Surrogate-model predictions

{"compound": "cubic HfMo2(110) grown on orthorhombic Zr2Se(100)", "method": "ML-r2SCAN+rVV10", "work of separation [J m-2]": 2.7}